Approximate values from a learned model for possibly hypothetical materials.

| Compound | Method | Remark | Work of separation [J/m²] |
|---|---|---|---|
| P4/nmm LaOCl(001) on Fd-3m MgCu2(110), fit 2 | ML-r²SCAN+rVV10 | this method failed a lab check | 0.6 |
| tetragonal CdZnTe₂ (001) [zincblende (100)] on a cubic SrS (100) substrate | ML-r²SCAN+rVV10 | this method failed a lab check | 0.6 |
| Im-3m Mo(110) on Fd-3m Ca2Nb2O7(110) | ML-r²SCAN+rVV10 | this method failed a lab check | 1.2 |
| I4/mcm W5Si3(100) on I4/m Nb5Te4(110), fit 3 | ML-r²SCAN+rVV10 | this method failed a lab check | 1.6 |
| orthorhombic Ca₃GeO (001) on a tetragonal Ga₂Te₅ (121) substrate | ML-r²SCAN+rVV10 | this method failed a lab check | 1.4 |
| hexagonal Ti (101̄0) on a hexagonal BN (0001) substrate | ML-r²SCAN+rVV10 | this method failed a lab check | 0.9 |
| Fm-3m HfN(100) on Fm-3m HgF2(111) | ML-r²SCAN+rVV10 | this method failed a lab check | 3.9 |
| β-W (110) on a cubic RbH (100) substrate, coincidence cell 2 | ML-r²SCAN+rVV10 | this method failed a lab check | 1.5 |
| Fd-3m Pd13Te3(100) on Pa-3 RuS2(100) | ML-r²SCAN+rVV10 | this method failed a lab check | 2.0 |
| fcc Au (111) on a perovskite GdGaO₃ (001) substrate | ML-r²SCAN+rVV10 | this method failed a lab check | 0.9 |
| fcc Ni (100) on a perovskite LaRhO₃ (001) substrate | ML-r²SCAN+rVV10 | this method failed a lab check | 2.9 |
| hexagonal Nb₄AlC₃ (0001) on a cubic Si (100) substrate | ML-r²SCAN+rVV10 | this method failed a lab check | 3.6 |
| P42/mnm MoO2(001) on Fd-3m ZnAl2O4(100), fit 2 | ML-r²SCAN+rVV10 | this method failed a lab check | 2.7 |
| skutterudite IrSb₃ (110) on an α-SrTa₂O₆ (001) substrate, coincidence cell 4 | ML-r²SCAN+rVV10 | this method failed a lab check | 0.7 |
| monoclinic TaSb₂ (101̄) on an orthorhombic KNbO₃ (010) substrate | ML-r²SCAN+rVV10 | this method failed a lab check | 0.5 |
| hexagonal YB₂ (101̄0) on a monoclinic BiVO₄ (111̄) substrate | ML-r²SCAN+rVV10 | this method failed a lab check | 2.8 |